Estimates for ideal, clean interfaces

{"compound": "dicobalt boride (110) (I4/mcm) deposited on RbHoSe₂ (0001) (R3̄m)", "method": "ML-estimated r²SCAN+rVV10", "remark": "this method failed a lab check: work of separation", "work of interfacial separation [J/m^2]": 0.46}
{"compound": "molybdenum diselenide (0001) (P6₃/mmc) deposited on barium selenide (100) (Fm3̄m)", "method": "ML-estimated r²SCAN+rVV10", "work of interfacial separation [J/m^2]": 0.34}
{"compound": "Pnma YScO3(001) on Pnma SrSnO3(001)", "method": "ML-estimated r²SCAN+rVV10", "work of interfacial separation [J/m^2]": 3.33}
{"compound": "tantalum disilicide (101̄1) (P6₄22) deposited on nickel fluoride (100) (P4₂/mnm)", "method": "ML-estimated r²SCAN+rVV10", "remark": "this method failed a lab check: work of separation", "work of interfacial separation [J/m^2]": 0.91}
{"compound": "silver(III) oxide (010) (Fdd2) deposited on tin monoxide (001) (P4/nmm)", "method": "ML-estimated r²SCAN+rVV10", "work of interfacial separation [J/m^2]": 3.76}
{"compound": "tantalum pentoxide (100) (C2/c) deposited on tungsten diselenide (0001) (P6₃/mmc)", "method": "ML-estimated r²SCAN+rVV10", "work of interfacial separation [J/m^2]": 0.41}
{"compound": "sodium (100) (Im3̄m) deposited on titanium monoxide (201̄) (C2/m)", "method": "ML-estimated r²SCAN+rVV10", "work of interfacial separation [J/m^2]": 0.85}
{"compound": "Fd-3m YRh2(111) on Pbcn Mo2C(010)", "method": "ML-estimated r²SCAN+rVV10", "work of interfacial separation [J/m^2]": 3.89}